Estimated by a model fitted to DFT

Q: What does ML-predicted r²SCAN+rVV10 give for tetragonal Nb5Si3(110) covered by hexagonal Pd2Si(11-21)?
A: The separation work is 3.69 J m⁻².

Task: estimate the ML-predicted r²SCAN+rVV10 result for Fm-3m InTe(110) on P63/mmc BN(0001) (remark: this method failed a lab check: work of separation).
Answer: separation work 0.32 J m⁻²

Q: What does ML-predicted r²SCAN+rVV10 give for P63/mmc AlTi4N3(0001) on Pm-3m LaPb3(111)?
A: The separation work is 2.73 J m⁻².

Task: estimate the ML-predicted r²SCAN+rVV10 result for Pm-3m SrTl(110) on Pm-3m ScAl3(111).
Answer: separation work 1.54 J m⁻²

Q: What does ML-predicted r²SCAN+rVV10 give for tetragonal BaTiO3(100) covered by rhombohedral NiS(11-20) (remark: this method failed a lab check: work of separation)?
A: The separation work is 0.81 J m⁻².

Q: What does ML-predicted r²SCAN+rVV10 give for c-BN(110) covered by cubic TiC(100) (remark: this method failed a lab check: work of separation)?
A: The separation work is 0.55 J m⁻².

Task: estimate the ML-predicted r²SCAN+rVV10 result for B2 TbMg(110) covered by hexagonal LaGa2(0001).
Answer: separation work 2.01 J m⁻²

Q: What does ML-predicted r²SCAN+rVV10 give for cubic Ba2MgWO6(111) covered by Cu3Au-type PaIr3(111) (remark: this method failed a lab check: work of separation)?
A: The separation work is 2.23 J m⁻².